formula; symmetry; system; method; remark; result
Ba2SiS2Se2 (31-1) surface; #11; from the bulk band edges; ML-r²SCAN+rVV10; -; ionization energy 4.81 eV
Li17CaSb4Te2As; Cm; -; ML-hybrid DFT (HSE06); -; predicted band gap 1.61 eV
Y2RhB6 (011) surface; #38; -; ML-DFT (r2SCAN); -; surface energy 2.16 J/m2
Hf2Ni on an InGaAs2(110) substrate; -; -; ML-r²SCAN with HSE06 band edges; this method failed a lab check; electron barrier -0.16 eV
Na6V3Sn2F26; #136; -; ML-r²SCAN+U; -; shear modulus 16.5 GPa
PdTe; P63/mmc; -; ML-DFT (r2SCAN); -; phonon-limited resistivity at 300 K 28.2 μΩ cm
Ti4Tl2In2Br2O11; I-42m; (103) surface; ML-r²SCAN+rVV10; -; ionization energy 6.05 eV
Sr3HoRhO6; #167; -; ML-hybrid DFT (HSE06); 4f levels left out; predicted band gap 4.13 eV
Tl4O5; #105; -; ML-DFT (r2SCAN); -; energy of formation -0.75 eV/atom
TiN(001) bonded to In2O3(110) (bixbyite type); -; -; ML-r²SCAN+rVV10 with HSE06 band edges; -; electron barrier -0.55 eV
Sr2YV3O11; #2; F dopant on an O site (F_O); ML-r²SCAN with HSE06 band edges; further charges may be stable; transition level above valence band (+1/0) 3.21 eV
BaPdH4In2; #166; -; ML-DFT (r2SCAN); -; plasma frequency 3.98 eV
NaCa7(O2)8; #1; -; ML-DFT (r2SCAN); -; electronic permittivity by r2SCAN 3.42
CuAu(101) bonded to cubic perovskite-type KTaO3(110); -; -; ML-r²SCAN+rVV10; this method failed a lab check; work of separation 0.71 J/m²
CaAcAlTiO6; #160; -; ML-hybrid DFT (HSE06); -; predicted band gap 4.60 eV
Ra3SiO5; #140; native Ra interstitial (Ra_i); ML-r²SCAN with HSE06 band edges; further charges may be stable; transition level above valence band (+1/0) 3.88 eV
Ti4Ta2Al3C3; #15; -; ML-r²SCAN, quasi-harmonic to first order; -; mean linear thermal expansion at 300 K by r2SCAN 6.6 10⁻⁶/K
orthorhombic PdSe2(001)/cubic MgAl2O4(100) interface; -; -; ML-r²SCAN+rVV10 with HSE06 band edges; -; valence offset (film less substrate) 3.70 eV
fcc Ga; -; dilute Au solute; ML-DFT (r2SCAN); -; heat of solution from its element -0.05 eV
tetragonal AgLaOS(102)/orthorhombic LiC(101) interface; -; -; ML-r²SCAN+rVV10 with HSE06 band edges; -; valence offset (film less substrate) 2.12 eV
monoclinic Ga2O3(100) with a B1 LiF(100) overlayer, coincidence cell 2; -; -; ML-r²SCAN+rVV10; this method failed a lab check; work of separation 0.70 J/m²
cubic CoAl(110) with an orthorhombic Ti9Se2(010) overlayer, coincidence cell 2; -; -; ML-r²SCAN+rVV10; this method failed a lab check; work of separation 2.87 J/m²
Zn15SnS16; #156; -; ML-r²SCANh; -; predicted band gap 1.84 eV
LaZnGe2; #11; -; ML-DFT (r2SCAN); -; bulk modulus 74 GPa
Pb(111)/1L-GaS; -; -; ML-r²SCAN+rVV10; -; unrelaxed work of separation 0.30 J/m²
Cs2PuI2Br4; I4/mmm; -; ML-r²SCAN+rVV10; -; mean electron mass 13.7 m_e
Th2TaCr5O2; #139; -; ML-DFT (r2SCAN); -; shear modulus 72 GPa
Zn3Be2O5; #4; Zn and Be on each other's sites, charge: 0; ML-DFT (r2SCAN); -; energy to exchange two nearby atoms 0.08 eV
HfCuTa2; #160; -; ML-DFT (r2SCAN); -; phonon-limited resistivity at 300 K 48 μΩ cm
Ti3PtN2 (0001) surface; #166; -; ML-DFT (r2SCAN); -; work function 4.40 eV
Ba4Al7In7Si2; #65; -; ML-DFT (r2SCAN); -; energy of formation -0.31 eV/atom
La5PS5; #12; -; ML-DFT (r2SCAN); -; energy of formation -2.34 eV/atom